Machine-learning estimates (not simulated directly).

[ML-r2SCAN+rVV10] W(110) on MgWO4(010) (wolframite structure) (remark: this method failed a lab check): ideal work of separation (W_sep) = 1.2 J m-2
[ML-r2SCAN] Ga4MgP4Se (space group R3m, No. 160): static dielectric constant κ = 10
[an ML model of the study of adsorption in HSE06+D4 (starting from r2SCAN's structures)] B16Mo2Ta5Te2Ti2(0001) (space group R-3m, No. 166): ΔE_ads(OH) at the HSE06-D4 level = 1.4 eV
[ML-r2SCAN+rVV10] bilayer VRuTe4 (remark: this method failed a lab check): interfacial work of separation = 0.38 J m-2
[ML-r2SCAN] CoSn2Y6 (space group Imm2, No. 44) (remark: without LO-TO splitting): ω_max(Γ) = 199 cm⁻¹
[ML-r2SCAN] Cu7Ge3(001) (space group C2/m, No. 12): electron work function = 4.7 eV
[ML-r2SCAN] W (space group P63/mmc), dilute Te solute: solution energy E_sol (elemental solute reference) = 3.6 eV
[ML-r2SCAN] Dy3V3Cu (space group Cmcm), (011) surface: energy of hydrogen adsorption with the regularized-restored SCAN (r²SCAN) functional = -1.1 eV